Compound & Space group & Theory & Product of resistivity and electron mean free path along the least favourable axis [×10⁻¹⁶ Ω m²] \\
\hline
V3Ir5B2 & P4/mbm, No. 127 & ML-r2SCAN & 42 \\
SrPdGe2Si & P-6m2, No. 187 & ML-r2SCAN & 20 \\
ScPd8V2 & Immm, No. 71 & ML-r2SCAN & 35 \\
Y4MgRh & C2/c, No. 15 & ML-r2SCAN & 39 \\
CuPtSb4 & P21/c, No. 14 & ML-r2SCAN & 20 \\
NiMg3Ga2 & I4/mmm & ML-r2SCAN & 15 \\
Ti4GePN2 & P-6m2, No. 187 & ML-r2SCAN & 25 \\
SrSc4Co2 & P-1 & ML-r2SCAN & 60 \\
Ca2CuBi2 & C2/m, No. 12 & ML-r2SCAN+rVV10 & 112 \\
La6Sb2NSe3 & C2/m, No. 12 & ML-r2SCAN+rVV10 & 45 \\
Mn3Fe3CuIr & P2/m, No. 10 & ML-r2SCAN & 29 \\
NbAu3Zn2 & P4/mmm, No. 123 & ML-r2SCAN & 16 \\
Ti4ZrAl2 & P-1, No. 2 & ML-r2SCAN & 39 \\
Sc6PdGa5 & Cmmm & ML-r2SCAN & 27 \\
TiV & Imma, No. 74 & ML-r2SCAN & 18 \\
CuPd2PtB & P4/mmm, No. 123 & ML-r2SCAN & 54 \\
Sr3Y3Bi4Sb & R-3c, No. 167 & ML-r2SCAN+rVV10 & 288 \\
ZrHf4Cu2Si & P4/mmm, No. 123 & ML-r2SCAN & 25 \\
Hf6TiIn & P4/mmm, No. 123 & ML-r2SCAN & 20 \\
Ta2Nb45Co3Pt3 & P2, No. 3 & ML-r2SCAN & 15 \\
SrLaPt & P21/m & ML-r2SCAN & 32 \\
In2CaAg9 & R-3m, No. 166 & ML-r2SCAN & 16 \\
In3RhSb6Te2 & Pma2, No. 28 & ML-r2SCAN & 149 \\
Zn14CaBi & Amm2 & ML-r2SCAN & 20 \\
Y12Cu4AgSb3 & Pm, No. 6 & ML-r2SCAN+rVV10 & 75 \\
Ba8Rh3F & R-3m, No. 166 & ML-r2SCAN+rVV10 & 45 \\
TaMoNi6 & Pmm2, No. 25 & ML-r2SCAN & 26 \\
HoCo2Si2 & I4/mmm & ML-r2SCAN & 19 \\
Ca2Cu3Ge4 & P21/c, No. 14 & ML-r2SCAN & 29 \\
Ta6V3Co3C2 & Imm2, No. 44 & ML-r2SCAN & 41 \\
Hf4Co3La & R-3m & ML-r2SCAN & 38 \\
Ti2MoIr & P4mm, No. 99 & ML-r2SCAN & 16 \\